# Estimates from a network trained on simulations for real and hypothetical materials (not simulated directly)

Q: What does an ML model of the study of adsorption in HSE06+D4 (starting from r2SCAN's structures) give for a (201) slab of orthorhombic CaRh2O4 in Pmmn, #59?
A: The HSE06-D4 adsorption energy of NH3 is -1.96 eV.

Task: estimate the ML-hybrid DFT (HSE06) result for hexagonal RbMg(CO3)F in P-62m, #189.
Answer: high-frequency relative permittivity 2.25

Task: estimate the ML-r2SCAN with HSE06's shift result for Al–Ta–Ti–O glass (26.5 at.% Al, 8.4 at.% Ta, 1.5 at.% Ti and 63.6 at.% O) (remark: a learned potential made the glass; this method failed a lab check).
Answer: predicted E_Tauc 4.67 eV

Q: What does ML-r2SCAN+rVV10 give for GaTiSe glass (atomic ratio Ga:Ti:Se = 26:20:54) (remark: a learned potential made the glass)?
A: The formation energy per atom (E_form) is -0.78 eV/atom.

Task: estimate the ML-r2SCAN+D4 result for tetragonal Ta4VSe2 in I4/mmm, #139.
Answer: bulk modulus B_0 85 GPa

Task: estimate the ML-r2SCAN+rVV10 with HSE06 band edges result for MgO(001) covered by Mo(110).
Answer: φ_Bn 3.05 eV

Q: What does ML-DFT (r2SCAN) give for a neutral vacant thorium site in trigonal PdThSe2 in P3m1, #156 (Th-rich)?
A: The E_f is 6.05 eV.

Task: estimate the ML-r2SCANh result for MgZrO3 in P21/c.
Answer: high-frequency relative permittivity 3.87

Task: estimate the ML-DFT (r2SCAN) result for the Rh–Fe exchange defect in cubic Rh2FeSi in Fm-3m, #225 (charge: 0).
Answer: energy cost of swapping two nearby atoms 0.45 eV

Q: What does ML-DD-r2SCANH with spin-orbit coupling give for orthorhombic Hf2ZrSi6N12 in Pbcn, #60?
A: The predicted band gap E_g is 3.73 eV.

Task: estimate the ML-DFT (r2SCAN) result for Ir and Ga on each other's sites in LaIr2Ga2 in P4/mmm (charge: 0).
Answer: energy cost of swapping two nearby atoms 1.77 eV

Q: What does ML-r2SCAN+rVV10 with HSE06 band edges give for F-43m ZnTe(110) on Fm-3m BaF2(110)?
A: The VBM of ZnTe relative to BaF2 is 4.94 eV.

Q: What does ML-DFT (r2SCAN) give for a-SiO2/a-HfO2 (oxide layer: 75% Ge + 25% V) (remark: a learned potential made the glass; this method failed a lab check; the HfO2 is largely crystalline)?
A: The ΔV_th is -0.131 V.

Q: What does ML-r2SCAN+rVV10 give for amorphous Zr45Al22P17Hf16 oxide (remark: a learned potential made the glass)?
A: The modulus of elasticity is 117 GPa.

Task: estimate the ML-DFT (r2SCAN) result for amorphous Fe78W14B6P2 (remark: a learned potential made the glass; the modulus is about 15% above a fully relaxed glass's).
Answer: modulus of elasticity 159 GPa

Q: What does ML-DFT (r2SCAN) give for FeBP glass (atomic ratio Fe:B:P = 75:13:12) (remark: a learned potential made the glass)?
A: The formation energy per atom (E_form) is -0.06 eV/atom.